Rough figures, taken from calculations and perturbed at random.

Note on Hf on Si's site next to a vacancy of N in beta-Si3N4 (P63/m): trap level Et − Ev (0/−) with approximate HSE06 is 2.5 eV.
The approximate HSE06 number for the trap level Et − Ev (2+/+) of the V_Ga-Mg_Ga associate in monoclinic gallium(III) oxide (remark: Mg_Ga–v_Ga(+2) can rearrange into a lower defect; the host may rearrange around Mg_Ga–v_Ga(+2); Mg_Ga–v_Ga(+1) can rearrange into a lower defect; the host may rearrange around Mg_Ga–v_Ga(+1); Mg_Ga–v_Ga can rearrange into a lower defect) is about 0.7 eV.
We report the approximate HSE06 trap level Et − Ev (+/0) for Sn on Hf's site next to Sn on Hf's site in monoclinic HfO2 (P21/c) as about 0.30 eV.
Evaluating the trap level Et − Ev (2+/+) for the N_O-F_O associate in bixbyite indium(III) oxide (Ia-3) with approximate HSE06 gives 1.48 eV.
Turning to the V_O-V_O associate in beta-gallium(III) oxide (C2/m), the approximate r²SCAN trap level Et − Ev (2+/0) amounts to 2.4 eV.
For the O_i-Ta_Hf associate in monoclinic ordered Hf0.5Zr0.5O2 (Pc, ordered alloy) (remark: the host may rearrange around Ta_Hf–O_i(-3)), the trap level Et − Ev (2−/3−) expected from approximate HSE06 is about 5.27 eV.
Within the approximate HSE06 approximation, the trap level Et − Ev (+/2−) for the V_Sc-F_O associate in cubic scandia (remark: the host may rearrange around F_O–v_Sc(+1)) takes the value about 1.46 eV.
